amorphous Ti0.7Hf0.3O1.71N0.19 on InP / ML-r2SCAN with hybrid band edges, after melting in r2SCAN (remark: this method failed a lab check) / conduction band offset (Ti0.7Hf0.3O1.71N0.19 relative to InP) 1.28 eV
Ge channel with an a-Al0.8Si0.2O1.6 dielectric / ML-r2SCAN with hybrid band edges (remark: a learned potential made the glass; this method failed a lab check) / conduction band offset (Al0.8Si0.2O1.6 relative to Ge) 3.21 eV
monolayer MoS2 channel with an a-Al0.8Si0.2O0.97N0.42 dielectric / ML-r2SCAN with hybrid band edges (remark: a learned potential made the glass; this method failed a lab check) / conduction band offset (Al0.8Si0.2O0.97N0.42 relative to MoS2) 2.06 eV
4H-SiC channel with an a-Si0.5Be0.5O0.91N0.39 dielectric / ML-r2SCAN with hybrid band edges (remark: a learned potential made the glass; this method failed a lab check) / conduction band offset (Si0.5Be0.5O0.91N0.39 relative to 4H-SiC) 2.26 eV
amorphous Ta0.7Sc0.3O2.2 on monolayer MoSe2 / ML-r2SCAN with hybrid band edges (remark: a learned potential made the glass; this method failed a lab check) / conduction band offset (Ta0.7Sc0.3O2.2 relative to MoSe2) 1.07 eV
SiGe channel with an a-B2Hf2O7 dielectric / ML-r2SCAN with hybrid band edges (remark: a learned potential made the glass; this method failed a lab check) / conduction band offset (B2Hf2O7 relative to SiGe) 2.51 eV
amorphous Hf0.6Al0.4O1.8 on monolayer WSe2 / ML-r2SCAN with hybrid band edges (remark: a learned potential made the glass; this method failed a lab check) / conduction band offset (Hf0.6Al0.4O1.8 relative to WSe2) 1.58 eV
amorphous BaO on InP / ML-r2SCAN with hybrid band edges (remark: a learned potential made the glass; this method failed a lab check) / conduction band offset (BaO relative to InP) 1.54 eV
amorphous La0.6Ga0.4O1.5 on GaN / ML-r2SCAN with hybrid band edges (remark: a learned potential made the glass; this method failed a lab check) / conduction band offset (La0.6Ga0.4O1.5 relative to GaN) 1.44 eV
GaN channel with an a-Lu0.7Pr0.3O1.5 dielectric / ML-r2SCAN with hybrid band edges (remark: a learned potential made the glass; this method failed a lab check; 4f levels left out) / conduction band offset (Lu0.7Pr0.3O1.5 relative to GaN) 1.40 eV
Si channel with an a-Sr0.8Si0.2O1.2 dielectric / ML-r2SCAN with hybrid band edges (remark: a learned potential made the glass; this method failed a lab check) / conduction band offset (Sr0.8Si0.2O1.2 relative to Si) 1.38 eV
4H-SiC channel with an a-Si0.6Mg0.4O0.97N0.42 dielectric / ML-r2SCAN with hybrid band edges (remark: a learned potential made the glass; this method failed a lab check) / conduction band offset (Si0.6Mg0.4O0.97N0.42 relative to 4H-SiC) 1.67 eV
GaN channel with an a-Ge0.6Ta0.4O1.6 dielectric / ML-r2SCAN with hybrid band edges (remark: a learned potential made the glass; this method failed a lab check) / conduction band offset (Ge0.6Ta0.4O1.6 relative to GaN) 1.41 eV
amorphous La0.9Pr0.1O1.5 on monolayer WSe2 / ML-r2SCAN with hybrid band edges (remark: a learned potential made the glass; this method failed a lab check; 4f levels left out) / conduction band offset (La0.9Pr0.1O1.5 relative to WSe2) 3.07 eV
amorphous N0.8Mg0.2O2.2 on GaN / ML-r2SCAN with hybrid band edges (remark: a learned potential made the glass; this method failed a lab check) / conduction band offset (N0.8Mg0.2O2.2 relative to GaN) 2.75 eV
4H-SiC channel with an a-Dy2Si2O7 dielectric / ML-r2SCAN with hybrid band edges (remark: a learned potential made the glass; this method failed a lab check; 4f levels left out) / conduction band offset (Dy2Si2O7 relative to 4H-SiC) 1.58 eV